- hexagonal AlFe2 [P6_3/mmc], Fe_Al–Al_Fe double antisite, charge: 0: ML-r2SCAN energy to exchange two nearby atoms 0.9 eV
- spinel ZnSc2S4, Zn_Sc–Sc_Zn double antisite, charge: 0: ML-r2SCAN energy to exchange two nearby atoms 1.8 eV
- cubic Ga2Ge2O7 [Fd-3m], Ge_Ga–Ga_Ge double antisite, charge: 0: ML-r2SCAN energy to exchange two nearby atoms 1.7 eV
- monoclinic TlTaO4 [P2/c], Ta_Tl–Tl_Ta double antisite, charge: 0: ML-r²SCAN+U energy to exchange two nearby atoms 1.4 eV
- ZrMnN2 [Pbam], Mn and N on each other's sites, charge: 0: ML-r2SCAN energy to exchange two nearby atoms 6.4 eV
- rhombohedral Hf6C5Sb2 [R-3m], C_Hf–Hf_C double antisite, charge: 0: ML-r2SCAN energy to exchange two nearby atoms 10.2 eV
- Fe2MnIr [I4mm], Fe and Mn on each other's sites, charge: 0: ML-r2SCAN energy to exchange two nearby atoms 0.0 eV
- tetragonal NaGaGeO4 [I-4], Ge_Na–Na_Ge double antisite, charge: 0: ML-r²SCAN+U energy to exchange two nearby atoms 4.2 eV
- Ga4CO4 [Cmc21], C and O on each other's sites, charge: 0: ML-r2SCAN energy to exchange two nearby atoms 3.8 eV
- monoclinic CuFeF4 [C2/c], Fe_Cu–Cu_Fe double antisite, charge: 0: ML-r²SCAN+U energy to exchange two nearby atoms 0.5 eV
- quadruple perovskite LaCu3Fe4O12, Cu_La–La_Cu double antisite, charge: 0: ML-r2SCAN energy to exchange two nearby atoms 3.6 eV
- hexagonal YTlO3 [P6_3cm], Tl_Y–Y_Tl double antisite, charge: 0: ML-r2SCAN energy to exchange two nearby atoms 1.3 eV
- triclinic K2Ba2UO2S4 [P-1], Ba_K–K_Ba double antisite, charge: 0: ML-r2SCAN energy to exchange two nearby atoms 0.3 eV
- tetragonal SrNi2B2C [I4/mmm], Sr_B–B_Sr double antisite, charge: 0: ML-r2SCAN energy to exchange two nearby atoms 7.4 eV
- trigonal LaBePd2Ga2 [P-3m1], La_Be–Be_La double antisite, charge: 0: ML-r2SCAN energy to exchange two nearby atoms 2.9 eV
- Ba4La2RuBiO12 [C2/m], Ru and Bi on each other's sites, charge: 0: ML-r2SCAN energy to exchange two nearby atoms -0.1 eV
- trigonal LaTiOsO6 [P312], Os_Ti–Ti_Os double antisite, charge: 0: ML-r²SCAN+rVV10 energy to exchange two nearby atoms 0.4 eV
- NaBrO2·3H2O [P-1], Na and Br on each other's sites, charge: 0: ML-r2SCAN energy to exchange two nearby atoms 1.4 eV
- Sr6PtO12 [R-3], Pt and Sr on each other's sites, charge: 0: ML-r2SCAN energy to exchange two nearby atoms 2.9 eV
- SrO2P4 [Fddd], O and Sr on each other's sites, charge: 0: ML-r2SCAN energy to exchange two nearby atoms 6.4 eV
- rhombohedral PuWN3 [R3c], W_N–N_W double antisite, charge: 0: ML-r2SCAN energy to exchange two nearby atoms 9.0 eV
- orthorhombic B5P3Se3 [Pmm2], P_Se–Se_P double antisite, charge: 0: ML-r2SCAN energy to exchange two nearby atoms 0.5 eV
- CaY3Nb8C12 [P-3m1], Y and C on each other's sites, charge: 0: ML-r2SCAN energy to exchange two nearby atoms 7.6 eV
- monoclinic Ba7Ge7As6P4 [C2/m], Ba_Ge–Ge_Ba double antisite, charge: 0: ML-r2SCAN energy to exchange two nearby atoms 2.7 eV
- Cu7Ga [Fm-3m], Ga and Cu on each other's sites, charge: 0: ML-r2SCAN energy to exchange two nearby atoms 0.1 eV
- monoclinic Ba2Ti5SiBi3 [Cc], Bi_Ti–Ti_Bi double antisite, charge: 0: ML-r2SCAN energy to exchange two nearby atoms 2.8 eV
- monoclinic BSbO4 [C2/m], Sb_B–B_Sb double antisite, charge: 0: ML-r²SCAN+U energy to exchange two nearby atoms 3.0 eV
- NbFeIn [Pnma], Fe and In on each other's sites, charge: 0: ML-r2SCAN energy to exchange two nearby atoms 1.0 eV
- monoclinic In7Ni2Sn7PdAu14 [P2_1/m], In_Au–Au_In double antisite, charge: 0: ML-r2SCAN energy to exchange two nearby atoms 0.4 eV
- tetragonal silver indium disulfide [I-42d], Ag_In–In_Ag double antisite, charge: 0: ML-r2SCAN energy to exchange two nearby atoms 1.2 eV
- monoclinic Cd4Te2SeS [Pc], S_Se–Se_S double antisite, charge: 0: ML-r²SCAN+rVV10 energy to exchange two nearby atoms -0.1 eV
- cubic CuRh3 [Pm-3m], Rh_Cu–Cu_Rh double antisite, charge: 0: ML-r2SCAN energy to exchange two nearby atoms 0.1 eV